Machine-learning estimates, not calculations

ML-r2SCAN gives C-site Sr with an adjacent C vacancy in TiC (Fm-3m) (rock-salt) a migration barrier of 4.34 eV.
surrogate r2SCAN predicts that vacancy-assisted Te on O sites (with V_O) with charge 0 in tetragonal ZrO2 has a rate-limiting migration barrier of 3.15 eV.
surrogate r2SCAN predicts that mobile interstitial As, q = +5 in YOF (R-3m) (rhombohedral) has a long-range migration barrier of 2.3 eV.
ML-estimated r2SCAN gives the interstitial Br atom [-1] in SnO2 (P42/mnm) (rutile) a migration energy of 0.49 eV.
ML-predicted r2SCAN predicts that Mo_int, q = +6 in HfSiO4 (I41/amd) (zircon-type) has a migration barrier of 1.38 eV.
ML-estimated r2SCAN predicts that interstitial iron diffusion in ZnTe (F-43m) (zinc-blende, charge 0) has a migration energy of 0.53 eV.
estimated r2SCAN gives Zr on interstitial sites [0] in GaP (F-43m) (zinc-blende) a migration energy of 1.56 eV.
ML-estimated HSE06 gives mobile interstitial Ag [0] in Si (diamond-cubic) a diffusion barrier of 0.39 eV.